Estimates from a network trained on simulations for known or invented materials (not simulated directly)

Calculations on NiAu2Te2 in Ibam with ML-r2SCAN yield a R at λ = 633 nm of 55 %.
With ML-r2SCAN, we obtain for Au3Pd7 in C2/m a R at λ = 633 nm of 67 %.
Calculations on V3Ni9O26 in P2 with ML-r²SCAN+U yield a R at λ = 633 nm of 29 %.
With ML-r2SCAN, we obtain for AgCa2Ge2Si in Fmmm a R at λ = 633 nm of 41 %.